ML estimates (not first-principles results)

* trigonal Ag8Al intermetallic (P-31m): ML-DFT-r2SCAN vt 1.74 km s⁻¹
* TaLiMo (I4mm): ML-DFT-r2SCAN vt 2.42 km s⁻¹
* tetragonal yttrium cobalt gold nitride Y2CoAuN (P4/mmm): ML-DFT-r2SCAN vt 2.69 km s⁻¹
* MnBe3V2W2 (F222): ML-DFT-r2SCAN vt 3.37 km s⁻¹
* monoclinic silver copper sulfide AgCu3S2 (C2/m): ML-DFT-r2SCAN vt 1.61 km s⁻¹
* CaCoNi2Ge2 (P-3m1): ML-DFT-r2SCAN vt 2.86 km s⁻¹
* hexagonal titanium rhenium arsenide TiReAs (P-62m): ML-DFT-r2SCAN vt 3.00 km s⁻¹
* triclinic GdHf2Fe4Co3Ni4 (P1): ML-DFT-r2SCAN vt 2.41 km s⁻¹
* monoclinic Np6Te4W8Se3O3 (C2/m): ML-r2SCAN+rVV10 vt 1.88 km s⁻¹
* cubic Co2Ni2AsP (F-43m): ML-DFT-r2SCAN vt 3.00 km s⁻¹
* tetragonal MgNiPtZn intermetallic (I-4m2): ML-DFT-r2SCAN vt 2.38 km s⁻¹
* Y3ScMnNi7 (I-42m): ML-DFT-r2SCAN vt 2.46 km s⁻¹
* monoclinic lanthanum gold carbide La3Au4C2 (C2/m): ML-DFT-r2SCAN vt 1.61 km s⁻¹
* hexagonal zirconium rhenium zinc silicide Zr3ReZn3Si2 (P-62m): ML-DFT-r2SCAN vt 3.18 km s⁻¹
* cubic copper aluminum chromium sulfide CuAlCr4S8 (F-43m): ML-DFT-r2SCAN vt 3.59 km s⁻¹
* monoclinic nickel indium antimonide Ni8In2Sb (C2/m): ML-DFT-r2SCAN vt 2.36 km s⁻¹
* Y2In3As (Fmmm): ML-DFT-r2SCAN vt 1.93 km s⁻¹
* tetragonal MgRh5Zn2 intermetallic (I4/mmm): ML-DFT-r2SCAN vt 2.82 km s⁻¹
* tetragonal Ca2Rh3ZnOs4 intermetallic (P-4m2): ML-DFT-r2SCAN vt 2.21 km s⁻¹
* trigonal titanium tungsten carbide Ti2WC3 (P-3m1): ML-DFT-r2SCAN vt 5.12 km s⁻¹
* Ca2ZnF6 (P21/c): ML-DFT-r2SCAN vt 2.51 km s⁻¹
* orthorhombic magnesium cobalt tin oxide MgCoSnO4 (Imma): ML-r2SCAN+U vt 3.51 km s⁻¹
* C15H12BrFN2O4 (P1): ML-r2SCAN+rVV10 vt 1.77 km s⁻¹
* rhombohedral Ca2Mg(BO3)2 (R-3m): ML-DFT-r2SCAN vt 4.02 km s⁻¹